Estimates, from a fitted model

Each compound, then its ML-estimated resistivity [μΩ cm]
Sn3MnCa5 170
Zr2CAu 53
FeAl3Ce2 130
NiVGe 210
Al3GdSi 47
Ca0.9La0.1 18
AlGe3 32
PbCdCa 57
MgTi2Si (P63/mmc, #194) 47
Pt2LaP2 63
Pt13Ir4Ca3 37
YB4PrCo4 31
NbCuGe 100
Sn13Cu4Ca3 33
YRh2B2Ge 71
Er0.04La0.96CoPO 230